* Be3Al2Te6 (space group #5), (20-1) face: ML-DFT-r2SCAN surface energy 0.41 J/m²
* Ca2Pt3Si5 (space group #72), neutral Pt vacancy (V_Pt), under platinum-rich conditions: ML-DFT-r2SCAN formation energy 2.66 eV
* Cs2CdBr2F2 (space group #139): ML-r2SCAN+rVV10 electron effective mass 0.46 electron masses
* InGaAs (In content 43.75%)/InGaAs (In content 25%) on GaAs0.75P0.25(001): ML-HSE06 + spin-orbit coupling (remark: this method failed a lab check) electron barrier from the first layer into the second 0.10 eV
* InAl2P3 (space group #9), Zr-on-In substitution (Zr_In): ML-r2SCAN with HSE06 band edges (remark: further charges may be stable) transition level above valence band (+1/0) 1.42 eV
* InPuBr6 (space group R-3): ML-r2SCAN+U electron effective mass 7.9 electron masses
* MgSb6Se8 (space group #2), (1-20) face: ML-DFT-r2SCAN surface energy 0.16 J/m²
* 1L-Bi2Te3/thallium(10-10): ML-r2SCAN+rVV10 with HSE06 band edges (remark: this method failed a lab check) electron barrier -0.81 eV
* copper niobium selenide (100) (P-43m)/zinc gallate (100) (Fd-3m) stack: ML-r2SCAN+rVV10 (remark: this method failed a lab check) work of separation 1.02 J/m²
* Cs2Sc2US6 (space group #12): ML-r2SCAN+rVV10 mean lattice thermal conductivity with one isotope of each element at 300 K by the Boltzmann equation in r2SCAN 2.21 W/(m K)
* InGaAs (In content 12.5%)/In0.125Ga0.875As0.875P0.125 on GaAs(001): ML-HSE06 + spin-orbit coupling (remark: this method failed a lab check) electron barrier from the first layer into the second 0.08 eV
* MnFeOSe (space group #11), 300 K: ML-DFT-r2SCAN isotopically pure lattice thermal conductivity 3.6 W/(m K)
* LaNi9Zn2 (space group P4/mmm): ML-DFT-r2SCAN plasma frequency 3.15 eV
* RuCu3Zn4 (space group #123), Ru_Zn + Zn_Ru antisite pair, charge: 0: ML-DFT-r2SCAN energy to exchange two nearby atoms 0.14 eV
* YIrCd2 (space group #63), (101) face: ML-DFT-r2SCAN surface energy 1.07 J/m²
* Zr3Nb (space group #194), (10-10) face: an ML model of the study of adsorption in HSE06 (starting from r2SCAN+rVV10's structures) adsorption energy of H by HSE06 -1.13 eV
* Rb2KPaSe4 (space group #10), Rb vacancy (V_Rb): ML-r2SCAN+rVV10 with HSE06 band edges (remark: further charges may be stable) transition level above valence band (0/-1) 0.46 eV
* Cu₂RbS₄V (space group Ama2, orthorhombic), neodymium substitutional on copper, under the most favorable growth conditions for the defect: ML-r2SCAN with HSE06 band edges (remark: further charges may be stable) formation energy with Fermi level in mid gap 2.57 eV
* CaLaAg3 (space group #63): ML-DFT-r2SCAN formation energy -0.27 eV per atom
* ordered K2.5Li0.5Bi (space group #194): ML-r2SCAN+rVV10 electron effective mass 0.138 electron masses
* Be3Nb2Cu3As2O16 (space group #65), Be vacancy diffusion, ion charge: 2, path: the easiest: ML-HSE06 on a learned potential's paths migration barrier 2.02 eV
* W3Al2C (space group #213), neutral C vacancy (V_C), under carbon-rich conditions: ML-DFT-r2SCAN formation energy 0.19 eV
* amorphous Pb61Bi17Se13Si9 oxide: ML-r2SCAN+rVV10 (remark: a learned potential made the glass) Young's modulus 31.1 GPa
* lead selenide (100) (Fm-3m)/niobium diarsenide (10-1) (C2/m) stack, fit 2: ML-r2SCAN+rVV10 (remark: this method failed a lab check) work of separation 0.56 J/m²